Values estimated by a neural network for materials that may not exist:

At the ML-r2SCAN meta-GGA level, a neutral vacant germanium site in GeMg (space group P4/mmm, tetragonal) (Ge-rich) shows a formation energy of 0.05 eV.
According to ML-r2SCAN meta-GGA, a neutral vacant gallium site in Ga4ScZr5 (space group C2/m, monoclinic) (Ga-rich) has a formation energy of 2.67 eV.
According to ML-r2SCAN+rVV10, a neutral O vacancy in TeO3 (space group P21/m) (O-rich) has a formation energy of 1.53 eV.
According to ML-r2SCAN meta-GGA, a neutral Hf vacancy in AgHfS2 (space group P3m1) (Hf-rich) has a formation energy of 1.55 eV.
At the ML-r2SCAN meta-GGA level, a neutral vacant sulfur site in AgInMg2S4 (space group I-42m, tetragonal) (S-rich) shows a formation energy of 2.96 eV.
According to ML-r2SCAN meta-GGA, a neutral vacant beryllium site in BeNiSb (space group F-43m, cubic) (Be-rich) has a formation energy of 0.50 eV.
At the ML-r2SCAN meta-GGA level, a neutral vacant nickel site in Ga2NiW (space group Pmmn, orthorhombic) (Ni-rich) shows a formation energy of 1.21 eV.
At the ML-r2SCAN meta-GGA level, a neutral vacant oxygen site in ordered LiScW1.5Mo0.5O8 (space group P2, monoclinic) (O-rich) shows a formation energy of 4.14 eV.
At the ML-r2SCAN meta-GGA level, a neutral vacant aluminum site in AlCo3Pd3U2 (space group P1, triclinic) (Al-rich) shows a formation energy of 2.51 eV.
At the ML-r2SCAN meta-GGA level, a neutral vacant oxygen site in CCr6N3O2Zr8 (space group Immm, orthorhombic) (O-rich) shows a formation energy of 5.85 eV.
At the ML-r2SCAN meta-GGA level, a neutral K vacancy in KNaWO4·H2O (space group Pbca) (K-rich) shows a formation energy of 5.97 eV.
According to ML-r2SCAN+rVV10, a neutral vacant sulfur site in Au2S3Si (space group Imm2, orthorhombic) (S-rich) has a formation energy of 1.35 eV.
According to ML-r2SCAN+U, a neutral vacant molybdenum site in F5MnMo (space group P1, triclinic) (Mo-rich) has a formation energy of 3.12 eV.
According to ML-r2SCAN meta-GGA, a neutral Li vacancy in LiSrGa4 (space group P-6m2) (Li-rich) has a formation energy of 0.78 eV.
According to ML-r2SCAN meta-GGA, a neutral Si vacancy in Ca2Ga3Si (space group Cm) (Si-rich) has a formation energy of 1.18 eV.
At the ML-r2SCAN+rVV10 level, a neutral vacant manganese site in manganese selenide (MnSe) (space group P6_3/mmc, hexagonal) (Mn-rich) shows a formation energy of 1.66 eV.
According to ML-r2SCAN+rVV10, a neutral vacant arsenic site in vanadyl arsenate (VO(AsO4)) (space group P4_2/mbc, tetragonal) (As-rich) has a formation energy of 8.57 eV.
According to ML-r2SCAN+rVV10, a neutral vacant selenium site in AgK2Se4V (space group Cmmm, orthorhombic) (Se-rich) has a formation energy of 1.93 eV.
At the ML-r2SCAN meta-GGA level, a neutral vacant lead site in PbSi3Te4 (space group Pm-3m, cubic) (Pb-rich) shows a formation energy of -0.17 eV.
According to ML-r2SCAN meta-GGA, a neutral vacant oxygen site in GeO5Te (space group R-3m, rhombohedral) (O-rich) has a formation energy of 1.98 eV.
According to ML-r2SCAN meta-GGA, a neutral vacant copper site in AgCd4Cu3P4S4 (space group R3m, rhombohedral) (Cu-rich) has a formation energy of 0.39 eV.
According to ML-r2SCAN+rVV10, a neutral vacant selenium site in Hg5K16Se8 (space group P4/mmm, tetragonal) (Se-rich) has a formation energy of 3.79 eV.
According to ML-r2SCAN meta-GGA, a neutral vacant titanium site in Ti2VW (space group Fm-3m, cubic) (Ti-rich) has a formation energy of 2.22 eV.
At the ML-r2SCAN meta-GGA level, a neutral vacant silicon site in B5O21Sb3Si3Sr3 (space group P1, triclinic) (Si-rich) shows a formation energy of 11.46 eV.
At the ML-r2SCAN+rVV10 level, a neutral vacant tellurium site in HgS3Te (space group P3_1, trigonal) (Te-rich) shows a formation energy of 1.29 eV.
According to ML-r2SCAN meta-GGA, a neutral vacant tellurium site in NbTe3Y2 (space group Pnma, orthorhombic) (Te-rich) has a formation energy of 3.58 eV.
According to ML-r2SCAN+rVV10, a neutral vacant bismuth site in BiTe12Y7 (space group C2/m, monoclinic) (Bi-rich) has a formation energy of 2.23 eV.
According to ML-r2SCAN meta-GGA, a neutral N vacancy in NaGa2Hf2N5 (space group P3m1) (N-rich) has a formation energy of 2.28 eV.
According to ML-r2SCAN meta-GGA, a neutral vacant phosphorus site in CaNa4O12P3Sc (space group R3c, rhombohedral) (P-rich) has a formation energy of 12.22 eV.
According to ML-r2SCAN meta-GGA, a neutral vacant hafnium site in hafnium oxide (HfO2) (space group P4_12_12, tetragonal) (Hf-rich) has a formation energy of 16.06 eV.
At the ML-r2SCAN+rVV10 level, a neutral vacant lithium site in Li2SnSr2Te4 (space group C222, orthorhombic) (Li-rich) shows a formation energy of 1.87 eV.
At the ML-r2SCAN meta-GGA level, a neutral vacant germanium site in Ga2GeS4 (space group C2/m, monoclinic) (Ge-rich) shows a formation energy of 0.31 eV.